Machine-learning estimates, not calculations

According to ML-predicted r2SCAN+rVV10, I4/m Ti5Se4(110) on R-3m Bi3Se4(0001) has a work of separation of 0.72 J/m².
According to ML-predicted r2SCAN+rVV10, rhombohedral Pt$_2$Te$_3$(0001) on tetragonal PtS(101) (remark: this method failed a lab check: work of separation) has a work of separation of 0.6 J/m².
According to ML-predicted r2SCAN+rVV10, monoclinic Ta$_2$Te$_3$(20$\bar{1}$) on A15 Nb$_3$Au(100) has a work of separation of 1.73 J/m².
According to ML-predicted r2SCAN+rVV10, P213 RhSi(100) on Fm-3m TaC(100) has a work of separation of 2.78 J/m².
At the ML-predicted r2SCAN+rVV10 level, cubic BP(111)B on rhombohedral Y$_6$WO$_{12}$(11$\bar{2}$0) shows a work of separation of 1.39 J/m².
According to ML-predicted r2SCAN+rVV10, the Cr(110)/GeO$_2$(101) (rutile type) interface (remark: this method failed a lab check: a work of adhesion's change between two substrates) has a work of separation of 3.53 J/m².
According to ML-predicted r2SCAN+rVV10, rhombohedral PdCoO$_2$(0001) on bcc Ta(110) has a work of separation of 6.16 J/m².
According to ML-predicted r2SCAN+rVV10, cubic LaNi$_2$(111) on hexagonal TiB$_2$(10$\bar{1}$1) has a work of separation of 2.74 J/m².
At the ML-predicted r2SCAN+rVV10 level, cubic CoSi$_2$(110) on cubic ZrMo$_2$(110) shows a work of separation of 4.95 J/m².
According to ML-predicted r2SCAN+rVV10, tetragonal MnAl(001) on orthorhombic SrHfO$_3$(010) (remark: this method failed a lab check: work of separation) has a work of separation of 1.74 J/m².
According to ML-predicted r2SCAN+rVV10, rhombohedral Pt$_2$Te$_3$(0001) on cubic LaPb$_3$(111) has a work of separation of 0.81 J/m².
At the ML-predicted r2SCAN+rVV10 level, cubic CoAl(110) on cubic YZn(110) shows a work of separation of 3.06 J/m².
At the ML-predicted r2SCAN+rVV10 level, Fm-3m Au(111) on Pnma Ba3GeO(010) (remark: this method failed a lab check: work of separation) shows a work of separation of 1.21 J/m².
At the ML-predicted r2SCAN+rVV10 level, tetragonal Hf$_3$Te$_2$(001) on orthorhombic La$_3$TaO$_7$(001) (remark: this method failed a lab check: work of separation) shows a work of separation of 0.48 J/m².
According to ML-predicted r2SCAN+rVV10, trigonal Ag$_2$F(10$\bar{1}$0) on orthorhombic PdSe$_2$(001) (remark: this method failed a lab check: work of separation) has a work of separation of 0.89 J/m².
At the ML-predicted r2SCAN+rVV10 level, fcc Ni(111) on rhombohedral RbSmO$_2$(10$\bar{1}$4) (remark: this method failed a lab check: work of separation) shows a work of separation of 1.12 J/m².
According to ML-predicted r2SCAN+rVV10, cubic TaC(100) on rhombohedral CaCN$_2$(01$\bar{1}$2) (remark: this method failed a lab check: work of separation) has a work of separation of 0.86 J/m².
At the ML-predicted r2SCAN+rVV10 level, L21 Co$_2$FeAl(111) on cubic GaAs(111)A (remark: this method failed a lab check: work of separation) shows a work of separation of 3.03 J/m².
According to ML-predicted r2SCAN+rVV10, C2/m Hf2Te(001) on Pm-3m PbTiO3(110) (remark: this method failed a lab check: work of separation) has a work of separation of 1.19 J/m².
According to ML-predicted r2SCAN+rVV10, Im-3m Mo(111) on P-3m1 MgBr2(0001) (remark: this method failed a lab check: work of separation) has a work of separation of 0.48 J/m².
At the ML-predicted r2SCAN+rVV10 level, bcc Nb(110) on perovskite NdScO$_3$(100) (remark: this method failed a lab check: work of separation) shows a work of separation of 2.22 J/m².
According to ML-predicted r2SCAN+rVV10, the AgMg(110)/FeB-type TiSi(210) interface (remark: this method has passed no lab check, and failed one on pairs that react) has a work of separation of 1.98 J/m².
At the ML-predicted r2SCAN+rVV10 level, hexagonal Mg(0001) on tetragonal Zr$_2$Ni(211) shows a work of separation of 2.22 J/m².
According to ML-predicted r2SCAN+rVV10, trigonal Li$_2$ZrF$_6$(10$\bar{1}$0) on monoclinic ZnWO$_4$(010) has a work of separation of 0.84 J/m².
At the ML-predicted r2SCAN+rVV10 level, cubic ScPt(110) on rock-salt LaBi(100) shows a work of separation of 1.62 J/m².
According to ML-predicted r2SCAN+rVV10, rhombohedral RbDyO$_2$(0001) on cubic ZnSe$_2$(110) has a work of separation of 0.44 J/m².
At the ML-predicted r2SCAN+rVV10 level, hexagonal Mn$_5$Ge$_3$(10$\bar{1}$0) on SiC(110) [F$\bar{4}$3m] (remark: this method failed a lab check: work of separation) shows a work of separation of 2.46 J/m².
According to ML-predicted r2SCAN+rVV10, α-Pa(110) on tetragonal InBi(102) has a work of separation of 1.78 J/m².
At the ML-predicted r2SCAN+rVV10 level, rock-salt InTe(110) on C15 ZrW$_2$(110) shows a work of separation of 2.81 J/m².
According to ML-predicted r2SCAN+rVV10, fluorite-type NiSi$_2$(111) on orthorhombic InS(010) (remark: this method failed a lab check: work of separation) has a work of separation of 1.24 J/m².
According to ML-predicted r2SCAN+rVV10, orthorhombic PtSi(100) on hexagonal Mg(10$\bar{1}$1) has a work of separation of 2.46 J/m².
According to ML-predicted r2SCAN+rVV10, TiSi$_2$(111) [Fddd] on rock-salt PaN(111) has a work of separation of 3.25 J/m².